| compound | method | remark | interface separation energy [J m-2] |
|---|---|---|---|
| Pnma SrCaSi(100) on P42/nmc HfO2(100) | ML-r2SCAN+rVV10 | this method failed a lab check | 1.41 |
| CsBr (110) [Pm-3m] deposited on Li2O (111) [Fm-3m] | ML-r2SCAN+rVV10 | this method failed a lab check | 0.20 |
| RhSi (110) [P213] deposited on CaSO4 (001) [Cmcm] | ML-r2SCAN+rVV10 | this method failed a lab check | 0.33 |
| Au (110) [Fm-3m] deposited on HfS3 (001) [P21/m] | ML-r2SCAN+rVV10 | this method failed a lab check | 0.72 |
| MgTe (10-10) [P63mc] deposited on YPt2 (111) [Fd-3m] | ML-r2SCAN+rVV10 | this method failed a lab check | 1.76 |
| CaZrO3 (010) [Pnma] deposited on BaAgSb (0001) [P63/mmc] | ML-r2SCAN+rVV10 | this method failed a lab check | 0.82 |
| ScGe2 (010) [Cmcm] deposited on RbNdO2 (10-14) [R-3m] | ML-r2SCAN+rVV10 | this method failed a lab check | 1.09 |
| NaCl (100) [Fm-3m] deposited on Bi2Se3O10 (100) [C2/c] | ML-r2SCAN+rVV10 | this method failed a lab check | 0.28 |